Machine-learning estimates for possibly hypothetical materials

La4IrPd in P21/m by ML-r²SCAN -> least unscreened plasma energy over polarisations 2.41 eV
ZrTa₂C in I4/mmm by ML-r²SCAN -> density 12.1 g/cm³
La₄Os₁₂Ir₃As₄₉ in R3̄, tungsten-for-iridium substitution (W_Ir) by ML-r2SCAN+rVV10 with HSE06 band edges (remark: further charges may be stable) -> transition level below conduction band (0/-1) 0.15 eV
Pb(SO₃)₂ in P2₁ by ML-r2SCAN+rVV10 -> density 4.73 g/cm³
cubic AuZn(110)/rhombohedral KPrS₂(101̄4) interface by ML-r2SCAN+rVV10 with HSE06 band edges (remark: this method failed a lab check; 4f levels left out) -> hole barrier 2.16 eV
BaAgH5 in P212121 by ML-HSE -> estimated least direct gap 3.37 eV
Y₂V₂Al in Cmce by ML-r²SCAN -> states at Fermi level 0.74 per eV per atom
La6Ge2Ga in Fmmm by ML-r2SCAN+rVV10 -> Poisson ratio 0.272
C₂₈H₃₄Cl₄Zn₂N₄O₂ in P1 by ML-r2SCAN+rVV10 -> estimated least direct gap 2.62 eV
YNi₂Ge in R3̄m by ML-r²SCAN -> sunlight absorbed by an opaque piece 39.5 %
Nb₄MoIr in P4/mmm by ML-r²SCAN -> highest plasma frequency 5.58 eV
CaLu2O4 in Pnma by ML-r²SCAN -> volume 13.1 Å³ per atom